Sr2CuO3 (Immm) by ML-r²SCAN → Debye temperature from the first moment of the phonon density of states 504 K
SrMnCd2F10 (Pm) by ML-r²SCAN+U → Debye temperature from the first moment of the phonon density of states 507 K
Lu2(SO4)3 (C2/c) by ML-r²SCAN → Debye temperature from the first moment of the phonon density of states 968 K
Ca3Hf3Zn2PbO13 (C2/m) by ML-r²SCAN → Debye temperature from the first moment of the phonon density of states 608 K
Sr5Si2As6 (Pbam) by ML-r²SCAN+rVV10 → Debye temperature from the first moment of the phonon density of states 297 K
Fe2(SeO4)3 (R-3) by ML-r²SCAN+U → Debye temperature from the first moment of the phonon density of states 779 K
AgInGeSe4 (I-4) by ML-r²SCAN+rVV10 → Debye temperature from the first moment of the phonon density of states 268 K
Na2CuAs (Cmcm) by ML-r²SCAN → Debye temperature from the first moment of the phonon density of states 275 K
SrMgSi (I41md) by ML-r²SCAN → Debye temperature from the first moment of the phonon density of states 338 K
SrBi4Se9 (Cc) by ML-r²SCAN+rVV10 → Debye temperature from the first moment of the phonon density of states 206 K
Mg2MoO4(TeO3) (P21) by ML-r²SCAN → Debye temperature from the first moment of the phonon density of states 730 K
BaCoCr2O8 (C2/m) by ML-r²SCAN+U → Debye temperature from the first moment of the phonon density of states 736 K
C4H6ClLiN2 (Pca21) by ML-r²SCAN+rVV10 → Debye temperature from the first moment of the phonon density of states 1916 K
BPt2S4 (P2/m) by ML-r²SCAN → Debye temperature from the first moment of the phonon density of states 575 K
Ti2Ni5GeAs6N (Amm2) by ML-r²SCAN → Debye temperature from the first moment of the phonon density of states 397 K
K7Cu3Br13 (I4/mcm) by ML-r²SCAN+rVV10 → Debye temperature from the first moment of the phonon density of states 193 K